# Approximate values from a learned model for known or invented materials

When the (100) facet of Rb₃P (rubidium phosphide) (#86) is calculated with ML-r2SCAN, the E_surf is 0.21 J/m2.